Predictions of a model fitted to DFT for possibly hypothetical materials (not first-principles results).

amorphous yttrium magnesium oxynitride (Y<sub>0.64</sub>Mg<sub>0.36</sub>O<sub>0.819</sub>N<sub>0.334</sub>) by an ML model of a learned potential -> mass per unit volume 4.41 g/cc